crystal, method, remark, electron barrier [eV]
α-FeSi₂ contact to 6H-SiC(0001), ML-r2SCAN with HSE06 band edges, this method failed a lab check, 0.86